Estimates for ideal, clean interfaces

estimated r²SCAN+rVV10 predicts that Pa-3 SrN2O6(110) on F-43m AlSb(110) has an interfacial work of separation of 0.53 J/m².
estimated r²SCAN+rVV10 predicts that Ir(001) deposited on TaN(11−20) (ε-TaN structure) (remark: this method has passed no lab check, and failed one on pairs that react) has an interfacial work of separation of 2.95 J/m².